Estimated by a model fitted to DFT

Task: estimate the ML-predicted HSE06 result for the Ga_Zr substitutional defect and substitutional Sn on the Zr site side by side in monoclinic ZrO2.
Answer: E_B (neutral) 0.19 eV

Q: What does estimated HSE06 give for the nearest-neighbour configuration of As at a site normally held by Si and substitutional P on the N site in beta-Si3N4 in P63/m (remark: shallow levels aren't counted)?
A: The +1/-1 level, VBM-referenced is 3.24 eV.

Task: estimate the ML-estimated HSE06 result for a complex of La on the In site and Sr at an In site in CuAu-I ordered InGaAs2 in P-4m2 (an ordered alloy).
Answer: binding energy when E_F lies at mid-gap -0.09 eV

Task: estimate the ML-estimated HSE06 result for S on the N sublattice paired with the Na-on-B substitution at nearest-neighbour distance in cubic BN.
Answer: binding energy with the Fermi level at the valence band's top 0.88 eV

Task: estimate the estimated HSE06 result for a complex of substitutional gold on the silicon sublattice and a V_C vacancy in 4H-SiC.
Answer: binding energy with the Fermi level at mid-gap 3.84 eV

Q: What does ML-predicted HSE06 give for substitutional Al on the C site in the first coordination shell of a single In atom replacing C in diamond (remark: shallow levels aren't counted)?
A: The transition level above valence band (0/-1) is 3.82 eV.

Task: estimate the estimated HSE06 result for Br in interstitial configuration [-1] in zinc-blende CdTe.
Answer: kinetic barrier to long-range diffusion 0.92 eV

Task: estimate the estimated HSE06 result for the Na_Ga-Si_Ga pair in wurtzite GaN in P63mc (remark: shallow levels aren't counted).
Answer: E(+1/0) − E_VBM 0.25 eV

Task: estimate the ML-HSE06 result for Fe at an interstitial site in the first coordination shell of Mn at a site normally held by Al in wurtzite AlN (remark: shallow levels aren't counted).
Answer: position of the 0/-1 level above the VBM 4.26 eV

Task: estimate the ML-HSE06 result for Li replacing a Hf atom paired with a Cu_i interstitial in monoclinic HfO2.
Answer: binding energy (positive if they attract) (Li_Hf(-3) + Cu_i(-1) → Li_Hf–Cu_i(-4)) 0.27 eV

Task: estimate the ML-HSE06 result for the Zr_Ga-Mn_i complex in InGaZnO4 in P2/m (an ordered alloy) (remark: shallow levels aren't counted).
Answer: ε(+2/+1) above the valence band maximum 2.34 eV

Q: What does estimated HSE06 give for the Sr_Si-V_O pair in α-quartz SiO2 (remark: shallow levels aren't counted)?
A: The -1/-2 level relative to the VBM is 5.34 eV.